A fitted model's guesses for possibly hypothetical materials (not simulated directly):

KYMg2S4 (10-13) surface (space group P-3m1) by ML-r²SCAN+D4 → valence band maximum below the vacuum level 5.10 eV
GaVF6 (space group R-3), (11-23) surface by ML-DFT (r2SCAN) → valence band maximum below the vacuum level 6.64 eV
spinel-type Li2MoO4 (111) surface by ML-DFT (r2SCAN) → valence band maximum below the vacuum level 6.64 eV
CaHo2Te2Se2 (space group P2/m), (111) surface by ML-r²SCAN+rVV10 (remark: 4f levels left out) → valence band maximum below the vacuum level 5.30 eV
GaZr2VO8 (211) surface (space group P-1) by ML-DFT (r2SCAN) → valence band maximum below the vacuum level 7.37 eV
Ra2MgB2Se4O2 (space group P21/c), (010) surface by ML-DFT (r2SCAN) → valence band maximum below the vacuum level 4.85 eV
Sr3AgWO6F (001) surface (space group P21) by ML-DFT (r2SCAN) → valence band maximum below the vacuum level 3.72 eV
SnHf(BO3)2 (space group R-3), (0001) surface by ML-DFT (r2SCAN) → valence band maximum below the vacuum level 5.71 eV
NaNbF6 (001) surface (space group Fm-3m) by ML-DFT (r2SCAN) → valence band maximum below the vacuum level 10.13 eV
Tl2MgGeSe4 (space group I-42m), (110) surface by ML-DFT (r2SCAN) → valence band maximum below the vacuum level 4.78 eV
RuTeS (space group P21/c), (100) surface by ML-r²SCAN+rVV10 → valence band maximum below the vacuum level 4.95 eV
Ge3Pr4O12 (110) surface (space group I-43d) by ML-DFT (r2SCAN) (remark: 4f levels left out) → valence band maximum below the vacuum level 5.66 eV